Machine-learning estimates, not calculations

Calculations on Ni (111) on a Ta-terminated 211 MAX-structured Ta₂AlC (0001) substrate with ML-estimated r2SCAN+rVV10 (remark: this method has passed no lab check, and failed one on pairs that react) yield a work of separation (WoS) of 5.36 J/m².

Calculations on ZrS (001)/Fe (110) with ML-estimated r2SCAN+rVV10 yield a work of interfacial separation of 1.98 J/m².

With ML-estimated r2SCAN+rVV10, we obtain for I4/mmm Ca4Sb2O(001) on P2/c MgWO4(11-1) a work of interfacial separation of 0.62 J/m².

Calculations on BiTi₈O₇ (010)/Sb₂Te (0001) with ML-estimated r2SCAN+rVV10 yield a work of interfacial separation of 0.61 J/m².

With ML-estimated r2SCAN+rVV10, we obtain for Nb₄AlC₃ (0001)/Li (100) a work of interfacial separation of 1.97 J/m².

Calculations on Pm-3m HfRu(110) on P63mc BeO(11-20) with ML-estimated r2SCAN+rVV10 (remark: this method failed a lab check: work of separation) yield a work of interfacial separation of 1.03 J/m².

Calculations on TiGa₃ (001)/Ta₂N (0001) with ML-estimated r2SCAN+rVV10 yield a work of interfacial separation of 4.6 J/m².

Calculations on Cu₃Ge (100)/InSb (111)A with ML-estimated r2SCAN+rVV10 (remark: this method failed a lab check: work of separation) yield a work of interfacial separation of 1.17 J/m².